According to ML-r2SCAN, Al1 Fe1 Hf6 (C2, no. 5) has a transport spin polarization of 5 %.
At the ML-r2SCAN level, Mn1 Ni6 (R-3m, no. 166) shows a transport spin polarization of 65 %.
At the ML-r2SCAN level, La1 Re1 Sc2 (Pcca, no. 54) shows a transport spin polarization of 4 %.
According to ML-r2SCAN, Fe5 Pd2 Rh1 (Cmmm, no. 65) has a transport spin polarization of 60 %.
At the ML-r2SCAN level, Li3 Ni13 (Amm2, no. 38) shows a transport spin polarization of 57 %.
At the ML-r2SCAN level, Fe3 V3 Y1 (Fd-3m, no. 227) shows a transport spin polarization of 23 %.
At the ML-r2SCAN level, Ga1 Mn1 Pt6 (P4/mmm, no. 123) shows a transport spin polarization of 14 %.
According to ML-r2SCAN, Ir9 Mn1 Ta2 (P-1, no. 2) has a transport spin polarization of -3 %.
According to ML-r2SCAN, Co3 Ni5 Si1 Ti3 (P31m, no. 157) has a transport spin polarization of 18 %.
According to ML-r2SCAN, NiRhVS4 (P6/mmm) has a transport spin polarization of 7 %.
According to ML-r2SCAN, Ga6Fe2Mg (Immm) has a transport spin polarization of 35 %.
At the ML-r2SCAN level, Ni1 Pd1 Sr3 (C2/m, no. 12) shows a transport spin polarization of 0 %.
At the ML-r2SCAN level, Cr2 Te3 (P-1, no. 2) shows a transport spin polarization of 91 %.
According to ML-r2SCAN, Mn2 Na1 Te4 (Fd-3m, no. 227) has a transport spin polarization of 94 %.
At the ML-r2SCAN level, As4 Co6 Mg1 (P-6m2, no. 187) shows a transport spin polarization of 41 %.
At the ML-r2SCAN level, FeIr6 (C2/m) shows a transport spin polarization of -2 %.
According to ML-r2SCAN, Co5 Ni10 Ti4 Zn8 (P-31c, no. 163) has a transport spin polarization of 32 %.
According to ML-r2SCAN, Co1 Hf6 O1 (I4/mmm, no. 139) has a transport spin polarization of 5 %.
At the ML-r2SCAN level, Hf4Fe3Co (Pmmm) shows a transport spin polarization of 40 %.
According to ML-r2SCAN, Ga3 Ir4 W1 (I4/mmm, no. 139) has a transport spin polarization of 9 %.
According to ML-r2SCAN, Ir1 Ni1 P2 Sr1 (I-4m2, no. 119) has a transport spin polarization of 11 %.
At the ML-r2SCAN level, Ni1 Zn4 Zr5 (P4/mmm, no. 123) shows a transport spin polarization of -4 %.
According to ML-r2SCAN, As4 Co1 Ge2 (C2/m, no. 12) has a transport spin polarization of 21 %.
According to ML-r2SCAN, Rh1 V5 W4 (P4/mmm, no. 123) has a transport spin polarization of -7 %.